Surrogate-model predictions

Q: What does ML-predicted HSE06 give for As on Ga's site next to Sc on Ga's site in zinc-blende GaAs (remark: shallow levels aren't counted)?
A: The E(+1/0) − E_VBM is 0.79 eV.

Q: What does estimated HSE06 give for Ta at a site normally held by W directly beside Al on the W sublattice in 2H-WSe2 (space group P63/mmc) (remark: shallow levels aren't counted)?
A: The ε(-1/-2) referenced to the valence band edge is 0.73 eV.